formula, symmetry, system, method, remark, result
NiW2Se4Cl2, "P-3m1, No. 164", -, ML-r2SCAN+rVV10, -, mh 1.10 m_0
glassy Pb29.9Si8.7Hf4.8O56.7, -, -, ML-r2SCAN+rVV10, a learned potential made the glass, formation energy -2.06 eV per atom
Ba2Pd2Ga3(10-1) slab, "C2/m, No. 12", -, ML-r²SCAN, -, electron work function 2.63 eV
Pt3In on ZnO(0001), -, -, ML-r²SCAN, -, interface energy 0.96 J m⁻²
potassium thiogallate (KGaS2), "I-42d, No. 122", V_S, ML-DD-RSH-CAM, further charges may be stable, acceptor ionization energy (-/0) 3.81 eV
Ge2CdTeSe2, "Cmc21, No. 36", -, ML-r²SCAN, -, "isotropic average of the lattice thermal conductivity tensor at 300 K without isotopic disorder (phonon Boltzmann equation, r2SCAN meta-GGA) 1.54 W/mK"
Na2AgPS4, P21, -, ML-r2SCAN+rVV10, without LO-TO splitting, maximum zone-center phonon frequency (no LO-TO splitting) 558 cm⁻¹
Si, Fd-3m, interstitial H, ML-HSE, further charges may be stable, (0/+) thermodynamic transition level above the valence band edge 0.78 eV
VCrO2, "R-3m, No. 166", "migration of the O vacancy, path: the easiest", ML-r2SCAN+U on a learned potential's paths, -, diffusion energy barrier 2.07 eV
Cu3Si6B3As4N8, "R-3, No. 148", temperature: 300, ML-r²SCAN, -, "isotropic average of the lattice thermal conductivity tensor at 300 K without isotopic disorder (phonon Boltzmann equation, r2SCAN meta-GGA) 11.5 W/mK"
Ge2TeSe2, "Cc, No. 9", -, "ML-HSE06, on the structure from r2SCAN+rVV10", -, ε∞ (HSE06) 6.86
LaAl0.25Sc0.75O3/BaHf0.5Sn0.5O3 on SrTiO3(001), -, -, an ML model of a dielectric-dependent hybrid+SOC, this method failed a lab check, conduction-band offset (BaHf0.5Sn0.5O3 minus LaAl0.25Sc0.75O3) 0.02 eV
monolayer Bi2Se3 on MoSi2(110), -, -, ML-r2SCAN+rVV10 with HSE06 band edges, this method failed a lab check, ΦBn -0.78 eV
EuCdSb8(1-10) slab, "P-1, No. 2", -, ML-r2SCAN+rVV10, -, surface energy γ 0.49 J m⁻²
Mg3Al16As14N4, "F-43m, No. 216", -, ML-r²SCAN, -, static dielectric constant 11.2
CuMg2GaSe4, Pmn21, "Ga vacancy, in the growth that favours it most", ML-r2SCAN+rVV10 with HSE06 band edges, further charges may be stable, energy of defect formation with the Fermi level at the gap centre 2.21 eV
Sr8V2Si3Sn3O24, Cm, -, ML-r2SCAN+U, -, mh 12.4 m_0
InSb(110)/MgO(100), -, -, ML-r2SCAN+rVV10 with HSE06 band edges, -, valence-band offset (InSb minus MgO) 1.99 eV
KNp6O18, P1, (120) surface, ML-r2SCAN+rVV10, -, surface energy γ 0.67 J m⁻²
RbTbS2(0001)/monoclinic Ga2O3(100), -, -, ML-r2SCAN+rVV10 with HSE06 band edges, 4f levels left out, valence-band offset (RbTbS2 minus Ga2O3) 3.78 eV
glassy B27Ge5.2Ta4.8O63, -, -, ML-r2SCAN with HSE06's shift, a learned potential made the glass; this method failed a lab check, estimated Eg (Tauc) 5.64 eV
CsLi2AcSb2, "P-3m1, No. 164", Li_i, ML-DD-RSH-CAM, further charges may be stable, (0/+) thermodynamic transition level above the valence band edge 1.19 eV
single-layer PbI2 supported on ZrSiS, -, -, ML-r2SCAN+rVV10, -, energy per unit area to separate the interface into unrelaxed slabs 0.23 J m⁻²
WTe2(001) covered by HfH2(101), -, -, ML-r2SCAN+rVV10, this method failed a lab check, work of interfacial separation 0.80 J m⁻²
YAlSn4PdPt, "I4/mmm, No. 139", -, ML-r²SCAN, -, incompressibility 89 GPa
Au2MgSiSeS3, "P1, No. 1", -, ML-r²SCAN, -, r2SCAN high-frequency relative permittivity 5.85
BaAu2InSn, "P4/nmm, No. 129", -, ML-r²SCAN, -, plasma frequency ωp 4.59 eV
Ta4BSe5, "C2/m, No. 12", "migration of the Se vacancy, path: the easiest", ML-r2SCAN on a learned potential's paths, -, diffusion energy barrier 2.02 eV
P-31m CdAs2O6(10-11) on C2/c PrNbO4(010), -, -, ML-r2SCAN+rVV10 with HSE06 band edges, 4f levels left out, valence-band offset (CdAs2O6 minus PrNbO4) -0.35 eV
calcium (Ca), "Im-3m, No. 229", dilute solid solution of chromium, ML-r²SCAN, -, heat of solution with respect to the pure elemental solute 1.02 eV
bismuth-II, -, dilute solid solution of silicon, ML-r2SCAN+rVV10, -, heat of solution with respect to the pure elemental solute 1.05 eV
Ca2LuCr3O7, "Pmmm, No. 47", -, ML-r2SCAN+U, -, ΔHf -2.78 eV per atom